1. Ca₂Ni[B(OH)₄]₂(OH)₄ [P1̄]: ML-DFT (r2SCAN) minimum lattice thermal conductivity 1.77 W/(m K)
2. HfTiSn [P6̄2m]: ML-DFT (r2SCAN) (remark: probably metallic, and in good metals electrons carry most of the heat) minimum lattice thermal conductivity 0.703 W/(m K)
3. Ni7ZnSi8 [P-1]: ML-DFT (r2SCAN) (remark: probably metallic, and in good metals electrons carry most of the heat) minimum lattice thermal conductivity 1.51 W/(m K)
4. Y₃P₂Pb [P3̄m1]: ML-DFT (r2SCAN) (remark: probably metallic, and in good metals electrons carry most of the heat) minimum lattice thermal conductivity 0.654 W/(m K)
5. LuHf₅SiN₂O₃ [P312]: ML-DFT (r2SCAN) (remark: probably metallic, and in good metals electrons carry most of the heat) minimum lattice thermal conductivity 1.12 W/(m K)
6. Sc₅PbSn₃ [P6₃/mcm]: ML-DFT (r2SCAN) (remark: probably metallic, and in good metals electrons carry most of the heat) minimum lattice thermal conductivity 0.687 W/(m K)
7. Ca₆MgAl [I4/mmm]: ML-DFT (r2SCAN) (remark: probably metallic, and in good metals electrons carry most of the heat) minimum lattice thermal conductivity 0.560 W/(m K)
8. Ba₃Zn [P4/mmm]: ML-DFT (r2SCAN) (remark: probably metallic, and in good metals electrons carry most of the heat) minimum lattice thermal conductivity 0.225 W/(m K)
9. Sc₇Al₉Fe₄Pd₂Au₂ [Amm2]: ML-DFT (r2SCAN) (remark: probably metallic, and in good metals electrons carry most of the heat) minimum lattice thermal conductivity 0.97 W/(m K)
10. Mn₂Sc₂O₇ [Fd3̄m]: ML-r2SCAN+U minimum lattice thermal conductivity 2.36 W/(m K)
11. ScRhGa5 [P4/mmm]: ML-DFT (r2SCAN) (remark: probably metallic, and in good metals electrons carry most of the heat) minimum lattice thermal conductivity 0.86 W/(m K)
12. niobium pentoxide (Nb₂O₅) [I4̄]: ML-DFT (r2SCAN) minimum lattice thermal conductivity 1.28 W/(m K)
13. Ca3Pt4Al4 [I-43m]: ML-DFT (r2SCAN) (remark: probably metallic, and in good metals electrons carry most of the heat) minimum lattice thermal conductivity 0.583 W/(m K)
14. MgNiCo4S8 [P42/mmc]: ML-DFT (r2SCAN) (remark: probably metallic, and in good metals electrons carry most of the heat) minimum lattice thermal conductivity 1.10 W/(m K)
15. Sr₅Si₃F [I4/mcm]: ML-DFT (r2SCAN) (remark: probably metallic, and in good metals electrons carry most of the heat) minimum lattice thermal conductivity 0.616 W/(m K)
16. La4MgZnGe2O12 [P21/c]: ML-DFT (r2SCAN) minimum lattice thermal conductivity 1.32 W/(m K)
17. SrCaTa9GaCuGe3 [P63mc]: ML-DFT (r2SCAN) (remark: probably metallic, and in good metals electrons carry most of the heat) minimum lattice thermal conductivity 0.704 W/(m K)
18. Hf₄BN₃ [P4/mmm]: ML-DFT (r2SCAN) (remark: probably metallic, and in good metals electrons carry most of the heat) minimum lattice thermal conductivity 1.41 W/(m K)
19. Au₅Sn₇ [I4mm]: ML-DFT (r2SCAN) (remark: probably metallic, and in good metals electrons carry most of the heat) minimum lattice thermal conductivity 0.363 W/(m K)
20. YNiGe₂In [Imm2]: ML-DFT (r2SCAN) (remark: probably metallic, and in good metals electrons carry most of the heat) minimum lattice thermal conductivity 0.707 W/(m K)
21. BIr4O8 [C2/m]: ML-DFT (r2SCAN) (remark: probably metallic, and in good metals electrons carry most of the heat) minimum lattice thermal conductivity 1.34 W/(m K)
22. Y₃Ni₂ [I4/mmm]: ML-r2SCAN+rVV10 (remark: probably metallic, and in good metals electrons carry most of the heat) minimum lattice thermal conductivity 0.616 W/(m K)
23. Ti₂Zr₂N₃ [Cmmm]: ML-DFT (r2SCAN) (remark: probably metallic, and in good metals electrons carry most of the heat) minimum lattice thermal conductivity 1.79 W/(m K)
24. Ca₂PtAuN [P4/mmm]: ML-DFT (r2SCAN) (remark: probably metallic, and in good metals electrons carry most of the heat) minimum lattice thermal conductivity 0.670 W/(m K)